Machine-learning estimates, not calculations

ML-estimated r2SCAN+rVV10 run on Fd-3m SrPd2 (110)/Pnma SrNbO3 (101) junction finished: work of separation per unit area = 1.63 J m-2
ML-estimated r2SCAN+rVV10 run on Pm-3m LaCd(110) on P-3m1 Ho2O2Se(01-11) (remark: this method failed a lab check: work of separation) finished: work of separation per unit area = 1.5 J m-2
ML-estimated r2SCAN+rVV10 run on Im-3m V (110)/I-42d AgAlTe2 (103) junction (remark: this method failed a lab check: work of separation) finished: work of separation per unit area = 2.37 J m-2
ML-estimated r2SCAN+rVV10 run on P6/mmm BaAg5 (10-10)/P6/mmm MgB2 (10-11) junction finished: work of separation per unit area = 1.56 J m-2
ML-estimated r2SCAN+rVV10 run on Fm-3m KCl (100)/Pa-3 MgSe2 (110) junction finished: work of separation per unit area = 0.35 J m-2
ML-estimated r2SCAN+rVV10 run on I4/mmm Na2HgO2 (001)/F-43m BeS (100) junction finished: work of separation per unit area = 1.4 J m-2
ML-estimated r2SCAN+rVV10 run on P63/mcm Sc5Ge3(10-10) on I41md TaP(101) finished: work of separation per unit area = 3.32 J m-2
ML-estimated r2SCAN+rVV10 run on P-3m1 CaI2 (0001)/I4/mmm OsAl2 (001) junction finished: work of separation per unit area = 0.22 J m-2
ML-estimated r2SCAN+rVV10 run on P4/mmm PdHg (101)/P4/mmm MnPt (101) junction finished: work of separation per unit area = 2.57 J m-2
ML-estimated r2SCAN+rVV10 run on P-3m1 Ta2C (0001)/P2/c GdTaO4 (010) junction (remark: this method failed a lab check: work of separation) finished: work of separation per unit area = 1.83 J m-2
ML-estimated r2SCAN+rVV10 run on I4/mcm Ba3TiS5 (001)/Fm-3m LiBr (100) junction finished: work of separation per unit area = 0.37 J m-2
ML-estimated r2SCAN+rVV10 run on C2/m Hf2Te(100) on P42/n Nb3Si(110) finished: work of separation per unit area = 3.04 J m-2